Estimates, from a fitted model

Columns: ML-estimated cell parameter a [Å]; ML-estimated volume modulus [GPa]
Li2Ge5 (P4/mbm): 8.86 53
Ca6ZrO8 (Fm-3m): 9.62 108
CaMn<sub>3</sub>Ti<sub>4</sub>O<sub>12</sub> (No. 204): 6.95 197
B6AgBr6 (Pa-3): 11.37 16.7
DyCoPd (No. 189): 6.78 117
F3Ir7 (P-3): 4.678 230
MoTiTa (No. 229): 3.426 179
CsAlCaF6 (Fd-3m): 9.30 50
La<sub>2</sub>Cd<sub>3</sub>Ge<sub>3</sub>O<sub>12</sub> (No. 230): 10.94 117
Na4Cl2O (I4/mmm): 4.391 29.9
TiCo<sub>2</sub>B (No. 225): 6.39 233
NdCu1.06P0.08As1.92 (P4/nmm): 4.002 91
Sr<sub>1.9</sub>La<sub>0.1</sub>MnO<sub>4</sub> (No. 139): 3.893 132
InAgSnBiPbSe<sub>5</sub> (No. 225): 5.893 46.2
HfCrAgS4 (Fd-3m): 10.13 79
W5Ge3 (I4/mcm): 8.31 261
Zn0.95Ba0.05SnO3 (R-3): 6.028 170
RbFeS<sub>3</sub>N<sub>3</sub> (No. 225): 9.75 17.3
CeSi1.5Ge0.5P3 (I-4m2): 7.68 72
LiSr<sub>2</sub>GaSi<sub>2</sub> (No. 129): 4.577 47.2
Mn<sub>6</sub>Pd<sub>16</sub>Sn<sub>7</sub> (No. 225): 6.80 128
Nb<sub>2</sub>SiIr<sub>5</sub>B<sub>2</sub> (No. 127): 8.64 304
Cu<sub>2</sub>InPb (No. 225): 6.69 74
Li<sub>6.7</sub>PS<sub>4.2</sub>Cl<sub>0.3</sub>O<sub>1.05</sub> (No. 216): 9.49 38.2